Estimated by a model fitted to DFT

formula & theory & work of separation [J/m²] \\
\hline
trigonal SiTe2(0001)/TiSi2(001) (Fddd) & ML-predicted r²SCAN+rVV10 & 1.22 \\